Li6LaYS8 in P-3 (at 300 K) was studied in ML-r²SCAN, where its lattice thermal conductivity at a grain size of 100 nm equals 1.4 W m⁻¹ K⁻¹. monoclinic Ba2B2O5 in P21/c, no. 14 (for T = 300 K) was studied in ML-r²SCAN, where its lattice thermal conductivity at a grain size of 100 nm equals 1.1 W m⁻¹ K⁻¹. rhombohedral Th2H2SeS2 in R-3m, no. 166 (for T = 300 K) was studied in ML-r2SCAN+rVV10, where its lattice thermal conductivity at a grain size of 100 nm equals 7 W m⁻¹ K⁻¹. monoclinic CuFeO2 in Pc, no. 7 (for T = 300 K) was studied in ML-r2SCAN+U+rVV10, where its lattice thermal conductivity at a grain size of 100 nm equals 3.6 W m⁻¹ K⁻¹.